{"compound": "La2Mg3Hf2Al", "space_group": "Cm", "method": "ML-DFT-r2SCAN", "Young's modulus [GPa]": 77}
{"compound": "YWNi6", "space_group": "Pmm2", "method": "ML-DFT-r2SCAN", "Young's modulus [GPa]": 184}
{"compound": "C₉H₁₂O₃S", "space_group": "No. 4", "method": "ML-r2SCAN+rVV10", "Young's modulus [GPa]": 15.1}
{"compound": "La₅ScW₄", "space_group": "No. 123", "method": "ML-DFT-r2SCAN", "Young's modulus [GPa]": 67}
{"compound": "RuRhGaGe", "space_group": "F-43m", "method": "ML-DFT-r2SCAN", "Young's modulus [GPa]": 178}
{"compound": "SmScSn8Te5Se5", "space_group": "C2", "method": "ML-r2SCAN+rVV10", "Young's modulus [GPa]": 51}
{"compound": "Ba3Au4Sb2", "space_group": "C2/m", "method": "ML-DFT-r2SCAN", "Young's modulus [GPa]": 63}
{"compound": "CrMoB₄", "space_group": "No. 59", "method": "ML-DFT-r2SCAN", "Young's modulus [GPa]": 567}
{"compound": "Zr₂VMo₅N₃", "space_group": "No. 33", "method": "ML-DFT-r2SCAN", "Young's modulus [GPa]": 361}
{"compound": "Ba8Ga4HfTiTe2O24", "space_group": "C2/m", "method": "ML-DFT-r2SCAN", "Young's modulus [GPa]": 205}
{"compound": "ThGe3Pd2W", "space_group": "P-4m2", "method": "ML-DFT-r2SCAN", "Young's modulus [GPa]": 147}
{"compound": "Zr₃O", "space_group": "No. 193", "method": "ML-DFT-r2SCAN", "Young's modulus [GPa]": 174}